# A fitted model's guesses for materials that may not exist (not simulated directly)

Within ML-DFT-HSE06, Y4HfTiO10 (Cmcm) is found to have an electronic contribution to the dielectric constant of 3.72.
KGeNbO5 (P-1) was studied in ML-HSE06, on the structure from r2SCAN+rVV10, where its optical dielectric constant ε∞ calculated with HSE06 equals 3.61.